## KLiSc2Tl2S5 (space group P-1)
ML-r2SCAN meta-GGA results
predicted electronic band gap: 1.8 eV

## TiCd (space group P4/nmm)
ML-r2SCAN meta-GGA results
predicted electronic band gap: 0.0 eV

## Zr2Mo3C5 (space group P-6m2)
ML-DFT (PBEsol) results
predicted electronic band gap: 0.0 eV

## VNi9Al2 (space group P4/mmm)
ML-r2SCAN meta-GGA results
predicted electronic band gap: 0.0 eV